Crystal & Space group & Functional & Remark & Result \\
\hline
Hg0.25Mg0.75S0.4375Se0.5625/InP heterojunction, (001) orientation, at the in-plane lattice constant of InP & - & ML-HSE06 with spin–orbit coupling & this method failed a lab check & hole barrier from the first layer into the second -0.89 eV \\
P63/mmc GaS(0001) on Pnma SrCaSn(100) & - & ML-r2SCAN+rVV10 with HSE06 band edges & - & valence offset (film less substrate) -2.14 eV \\
Os(0001) with a tetragonal BaTiO3(100) overlayer & - & ML-r2SCAN+rVV10 & this method failed a lab check & work of separation 2.32 J/m² \\
F5FrGe2 & I4/mcm, no. 140 & ML-HSE06 & - & estimated band gap 5.14 eV \\